ML estimates (not calculations).

1. Be (0001) in contact with zircon-structured ZrSiO4 (100): ML-r²SCAN+rVV10 vertical distance across the interface 1.9 angstrom
2. Ta (110) in contact with ThH2-structured Pt2Si (112): ML-r²SCAN+rVV10 vertical distance across the interface 2.1 angstrom
3. Mg (0001) in contact with orthorhombic perovskite-structured LaInO3 (001): ML-r²SCAN+rVV10 vertical distance across the interface 1.3 angstrom
4. RuAl(110) on LaGaO3(120) (orthorhombic perovskite structure): ML-r²SCAN+rVV10 vertical distance across the interface 1.5 angstrom
5. Re (0001) in contact with SiO2 (001) (α-cristobalite type): ML-r²SCAN+rVV10 vertical distance across the interface 1.6 angstrom
6. Ag (111) in contact with scheelite-structured BaWO4 (101): ML-r²SCAN+rVV10 vertical distance across the interface 2.7 angstrom
7. Al3Sc (111) in contact with TiO2 (001) (anatase type): ML-r²SCAN+rVV10 vertical distance across the interface 1.5 angstrom
8. K (110) in contact with spinel-structured MgGa2O4 (001): ML-r²SCAN+rVV10 vertical distance across the interface 2.3 angstrom
9. Be (0001) in contact with rock salt-structured ZrN (001): ML-r²SCAN+rVV10 vertical distance across the interface 2.4 angstrom
10. Pb (111) in contact with TiO2-terminated cubic perovskite-structured SrTiO3 (001): ML-r²SCAN+rVV10 vertical distance across the interface 2.8 angstrom
11. W (110) in contact with Ti-terminated tetragonal perovskite-structured PbTiO3 (100): ML-r²SCAN+rVV10 vertical distance across the interface 1.8 angstrom
12. Co(0001) on B-ended ScB2(11−21) (aluminium diboride structure): ML-r²SCAN+rVV10 vertical distance across the interface 1.4 angstrom
13. Nb (110) in contact with W-terminated tungsten carbide-structured WC (0001): ML-r²SCAN+rVV10 vertical distance across the interface 2.4 angstrom
14. Al (001) in contact with ζ-Fe2N-structured V2C (111): ML-r²SCAN+rVV10 vertical distance across the interface 1.2 angstrom
15. Rh(001) on Ga2O3(0001) (corundum structure): ML-r²SCAN+rVV10 vertical distance across the interface 1.9 angstrom
16. Cu(001) on ReB2(10−10) (rhenium diboride structure): ML-r²SCAN+rVV10 vertical distance across the interface 1.8 angstrom
17. W (110) in contact with GeO2 (110) (rutile type): ML-r²SCAN+rVV10 vertical distance across the interface 1.8 angstrom
18. Ir (111) in contact with SnO2-terminated cubic perovskite-structured BaSnO3 (001): ML-r²SCAN+rVV10 vertical distance across the interface 2.2 angstrom
19. Zn(0001) on Ta-ended Ta2B(001) (CuAl2 structure): ML-r²SCAN+rVV10 vertical distance across the interface 2.2 angstrom
20. Zn (0001) in contact with K2NiF4-structured Sr2TiO4 (001): ML-r²SCAN+rVV10 vertical distance across the interface 2.7 angstrom
21. Ir (001) in contact with rock salt-structured NbC (001): ML-r²SCAN+rVV10 vertical distance across the interface 1.9 angstrom
22. Zn (0001) in contact with Pb-terminated tetragonal perovskite-structured PbTiO3 (100): ML-r²SCAN+rVV10 vertical distance across the interface 2.8 angstrom
23. Fe (110) in contact with C49-structured ZrSi2 (001): ML-r²SCAN+rVV10 vertical distance across the interface 1.8 angstrom
24. Pt (111) in contact with rock salt-structured NbN (001): ML-r²SCAN+rVV10 vertical distance across the interface 2.2 angstrom
25. TiN (001) in contact with rock salt-structured BaO (110): ML-r²SCAN+rVV10 vertical distance across the interface 2.2 angstrom
26. Pb (001) in contact with C (001) (diamond type): ML-r²SCAN+rVV10 vertical distance across the interface 2.1 angstrom
27. Ni (001) in contact with rutile-structured IrO2 (101): ML-r²SCAN+rVV10 vertical distance across the interface 1.4 angstrom
28. Pd (001) in contact with zircon-structured YPO4 (100): ML-r²SCAN+rVV10 vertical distance across the interface 1.9 angstrom
29. Ga (010) in contact with ZrO2-terminated cubic perovskite-structured BaZrO3 (001): ML-r²SCAN+rVV10 vertical distance across the interface 2.2 angstrom
30. CuPd(110) on Al-ended Ti2AlC(0001) (211 MAX structure): ML-r²SCAN+rVV10 vertical distance across the interface 1.9 angstrom
31. Ag (111) in contact with orthorhombic perovskite-structured CaTiO3 (100): ML-r²SCAN+rVV10 vertical distance across the interface 2.3 angstrom
32. Ir (001) in contact with orthorhombic perovskite-structured LaInO3 (001): ML-r²SCAN+rVV10 vertical distance across the interface 1.6 angstrom